Formula  Space group  Functional  Distance to the next valence band [eV]
monoclinic La4N2Se2S  C2/m, #12  ML-r2SCAN  0.374
triclinic KZn3GaSe2O10  P1, #1  ML-r2SCAN  0.109
monoclinic PrSe2SbO9  C2/c, #15  ML-r2SCAN  0.001
K2Se  C2/c  ML-r2SCAN+rVV10  0.004
triclinic AgAlBrCl3  P1, #1  ML-r2SCAN+rVV10  0.064
orthorhombic Zn7BeIn8Al8O32  Fmm2, #42  ML-r2SCAN  0.004
tetragonal Sc2Mo3O12  P-421m, #113  ML-r2SCAN  0.000
hexagonal Sr2TeF2  P63mc, #186  ML-r2SCAN+rVV10  0.000